* scandium arsenide (space group F-43m, No. 216): ML-HSEsol static dielectric constant 10
* Al2BiP (space group I-42d): ML-r²SCAN and r²SCAN+rVV10 static dielectric constant 13
* Ba4Ca4Al6S17 (space group I41/amd): ML-r²SCAN and r²SCAN+rVV10 static dielectric constant 11
* CaLaLiSe2S (space group Cmcm, No. 63): ML-r²SCAN and r²SCAN+rVV10 static dielectric constant 15
* Si3P4 (space group Fd-3m, No. 227): ML-r²SCAN static dielectric constant 14
* ZnIn2HfO6 (space group Ibca, No. 73): ML-r²SCANh static dielectric constant 16
* MnNi(BO3)2 (space group P-1, No. 2): ML-r²SCAN+U and HSE06 static dielectric constant 10
* AgCuAl7I14H5 (space group R3m, No. 160): ML-r²SCAN static dielectric constant 6.3
* Sr3VO5 (space group R-3m, No. 166): ML-r²SCAN static dielectric constant 21
* magnesium tungstate (space group P-1, No. 2): ML-r²SCAN static dielectric constant 7
* Sr3Al3TaSi2O14 (space group P321, No. 150): ML-r²SCANh static dielectric constant 11
* MoSiP2S (space group P3m1, No. 156): ML-r²SCAN and r²SCAN+rVV10 static dielectric constant 12